{"compound": "tetragonal ordered Hf₀.₂Ti₀.₈Fe", "space_group": "P4/mmm, tetragonal", "method": "ML-r2SCAN, from the Fermi surface", "directionally averaged Drude plasma energy [eV]": 3.74}
{"compound": "Ga2CoGe4Ru2Pt", "space_group": "I-43m", "method": "ML-r2SCAN meta-GGA", "intraband plasma frequency [eV]": 3.19}
{"compound": "monoclinic TiCr₆Mn₂", "space_group": "P2₁, monoclinic", "method": "ML-r2SCAN meta-GGA", "r2SCAN plasma frequency [eV]": 1.82}
{"compound": "orthorhombic CuAu₂In₃", "space_group": "Pmm2, orthorhombic", "method": "ML-r2SCAN, from the Fermi surface", "directionally averaged Drude plasma energy [eV]": 7.52}
{"compound": "cubic Zr₃As₄", "space_group": "Fd-3m, cubic", "method": "ML-r2SCAN meta-GGA", "intraband plasma frequency [eV]": 1.85}
{"compound": "cubic Ta₁₀Ti₂₅Al₃Ga₂", "space_group": "Fd-3m, cubic", "method": "ML-r2SCAN meta-GGA", "intraband plasma frequency [eV]": 1.74}
{"compound": "Cs2Np2Ni4WSe10", "space_group": "I-42m", "method": "ML-r2SCAN+rVV10", "intraband plasma frequency [eV]": 0.83}
{"compound": "monoclinic Sc₂Ti₁₁Ni₃As₈W₉", "space_group": "P2₁/m, monoclinic", "method": "ML-r2SCAN meta-GGA", "intraband plasma frequency [eV]": 2.03}
{"compound": "tetragonal Tb₂CdGe₂", "space_group": "P4/mbm, tetragonal", "method": "ML-r2SCAN meta-GGA", "intraband plasma frequency [eV]": 2.96}
{"compound": "tetragonal Zr₅GeP₄", "space_group": "I4/m, tetragonal", "method": "ML-r2SCAN meta-GGA", "intraband plasma frequency [eV]": 4.87}
{"compound": "tetragonal Ca₄NiRu", "space_group": "P4/mmm, tetragonal", "method": "ML-r2SCAN meta-GGA", "intraband plasma frequency [eV]": 2.84}
{"compound": "Y6SnSb2Te3", "space_group": "C2/m", "method": "ML-r2SCAN+rVV10", "intraband plasma frequency [eV]": 3.77}